Machine-learning estimates, not calculations

Calculations on the δ-NbN(100)/AgScSe$_2$(10$\bar{1}$2) interface with ML-predicted r2SCAN+rVV10 (remark: this method failed a lab check: work of separation) yield a work of separation per unit area of 1.2 J/m2.